Surrogate-model predictions for known or invented materials.

[ML-r²SCAN] Ti4Mn6Sr in P-6m2: lowest plasma frequency = 1.38 eV
[ML-r²SCAN] Y6LaSr in P-3m1: lowest plasma frequency = 1.24 eV
[ML-r²SCAN] Tm4In8Ge3Rh6 in R3: lowest plasma frequency = 2.24 eV
[ML-r²SCAN] Ga2V3Lu4O3 in Cmcm: lowest plasma frequency = 0.73 eV
[ML-r²SCAN] Rh3Ni2Fe in C2/m: lowest plasma frequency = 4.24 eV
[ML-r²SCAN] Hf6ZnIn2 in P-62m: lowest plasma frequency = 1.74 eV
[ML-r²SCAN] CrPd2Au6 in C2/m: lowest plasma frequency = 3.98 eV
[ML-r²SCAN] Ni16FeGa11Zn4 in Cmmm: lowest plasma frequency = 4.00 eV
[ML-r2SCAN+rVV10] PtBa4 in Cmce: lowest plasma frequency = 1.47 eV
[ML-r²SCAN] IrZnMn2 in P4/mmm: lowest plasma frequency = 3.44 eV
[ML-r²SCAN] Sn3Zr4Hf2N3 in P4/mmm: lowest plasma frequency = 3.00 eV
[ML-r²SCAN] U3MnCo3Si8 in Cmmm: lowest plasma frequency = 1.17 eV
[ML-r2SCAN+rVV10] Sc10SeS3 in P4mm: lowest plasma frequency = 1.00 eV
[ML-r²SCAN] VTi5C5 in C2/m: lowest plasma frequency = 2.80 eV
[ML-r²SCAN] Rh5Sn10Al6Ca2 in Fmm2: lowest plasma frequency = 2.07 eV
[ML-r²SCAN] Zr3Co2Sn4 in C2/m: lowest plasma frequency = 1.47 eV
[ML-r²SCAN] HfCo2Rh2CuAl3 in Amm2: lowest plasma frequency = 2.17 eV
[ML-r²SCAN] Cu2CoTa in P4mm: lowest plasma frequency = 2.73 eV
[ML-r²SCAN] Sn2Sc5Sb2 in Cmce: lowest plasma frequency = 1.40 eV
[ML-r²SCAN] Ag2TiSc2 in C2/c: lowest plasma frequency = 1.50 eV
[ML-r²SCAN] V4ZrS8 in P63/mmc: lowest plasma frequency = 0.32 eV
[ML-r²SCAN] La5Y in Cmmm: lowest plasma frequency = 3.04 eV
[ML-r²SCAN] SrBa5 in Cm: lowest plasma frequency = 1.11 eV
[ML-r2SCAN+rVV10] Al4Zn7Bi4Sb3 in Imm2: lowest plasma frequency = 1.35 eV
[ML-r²SCAN] ZnPdScTi in P4mm: lowest plasma frequency = 2.92 eV
[ML-r²SCAN] AlPdY in Pnma: lowest plasma frequency = 2.79 eV
[ML-r²SCAN] Zn3Mg4Se in R-3m: lowest plasma frequency = 4.97 eV
[ML-r²SCAN] Ga3CuZr5 in P63/mcm: lowest plasma frequency = 1.96 eV
[ML-r²SCAN] La2Y4B3Os3C2 in Cmcm: lowest plasma frequency = 1.41 eV
[ML-r²SCAN] Al8Hf in I4/mmm: lowest plasma frequency = 5.27 eV
[ML-r²SCAN] La4Mg2Ni3Ge3Ru2 in P-31m: lowest plasma frequency = 1.92 eV
[ML-r²SCAN] SrCaGe3 in Cmcm: lowest plasma frequency = 2.34 eV